Properties predicted by machine learning for materials that may not exist (not calculations).

Compound & Space group & Theory & Result \\
\hline
Ta$_2$TiCrRhO$_{10}$ & No. 6 & ML-DFT-r2SCAN & widest phonon gap 19 cm-1 \\
Cr$_2$TcF$_8$ & No. 12 & ML-DFT-r2SCAN & magnon bandwidth 84 meV \\
BaAl$_2$Te$_4$ & No. 125 & ML-r²SCAN+rVV10 & electron mass (in the ab plane) 0.3 m_e \\
ordered Cd$_{0.6}$Zn$_{0.4}$S$_{0.2}$Se$_{0.8}$ & No. 44 & ML-GW (G0W0 from r²SCAN) & predicted band gap with spin-orbit coupling 2.0 eV \\
MgPtTeO6 & P-31c & ML-DFT-HSE06 & birefringence 0.42 \\
Ga3P & P4/m & ML-DFT-r2SCAN & reflectance (650 nm) 68 % \\
AgAlThO$_4$ & No. 62 & ML-DFT-HSE06 & density 7.7 g/cm³ \\
Be$_3$B$_7$O$_{13}$S & No. 120 & ML-DFT-r2SCAN & hydrostatic bulk modulus 201 GPa \\